Estimates, from a fitted model

Columns: ML-estimated dielectric constant ε_∞; ML-estimated formation energy [eV/at.]
NdGe2FeO7 3.82 -2.35
LaRb<sub>2</sub>Cl<sub>5</sub> 2.76 -2.53
Dy<sub>2</sub>HgTe<sub>4</sub> 9.4 -1.18
La<sub>8</sub>Mn<sub>3</sub>Fe<sub>3</sub>TeO<sub>24</sub> 5.2 -2.90
P63mc GeC 7.2 0.12
strontium magnesium tantalate 3.95 -3.34
Lu<sub>2</sub>Ti<sub>4</sub>S<sub>11</sub> 10.5 -1.67
Fe2.71Bi2.29S7 11.6 -0.43